Provenance: each value below was estimated by a machine-learned model emulating the named method, and none was calculated or measured. Some random noise has been added.

For the interfacial segregation energy (energy at the preferred interface site, taking the semiconductor interior as zero) for an interstitial Hf atom sitting between the Pd2Ge film and the Si(111) surface (remark: an idealized interface), the estimated r2SCAN value is -1.73 eV.
The relaxed work of adhesion obtained with estimated r2SCAN+rVV10 for a film of W(110) on Nb2C(0001) (anti-CdI2 structure) with 3.5 Cr atoms per square nanometre at the interface (remark: this method has passed no lab check, and failed one on pairs that react) is 4.54 J/m2.
Based on estimated HSE06, the binding energy (separated minus paired, all defects neutral) for a complex of one Bi atom in place of a host Ge atom and P at a site normally held by Ge at nearest-neighbour separation in germanium is estimated at 0.5 eV.
The estimated HSE06 value of the binding energy (separated minus paired, all defects neutral) for Ti substituting for Ge immediately neighbouring interstitial O in Ge (Fd-3m) is 2.12 eV.
Question: For CoAl(110) bonded to MgO(001) (rock salt structure) with N at a coverage of 0.40 ML in between (remark: not checked against measurements), what is the relaxed adhesion energy (work per area to split the interface, minimized over which surface keeps the impurity) in estimated r2SCAN? Answer: 1.0 J/m2.
The table lists the estimated r2SCAN bulk-to-interface segregation energy for As at a site normally held by Si placed at the V3Ge (relaxed from COD 1538974)-on-Si(001) interface (remark: an idealized interface) as -0.4 eV.
The segregation energy (final minus initial energy as the dopant leaves the semiconductor interior for the best interface site) obtained with estimated r2SCAN for the C-on-Si substitution at the plane of contact between Zr6FeAl2 (relaxed from COD 8104156) and Si(001) (remark: an idealized interface) is -0.9 eV.
Result for a monovacancy in germanium after capturing interstitial Fe (remark: all defects neutral), estimated HSE06 level, binding energy: 3.3 eV.
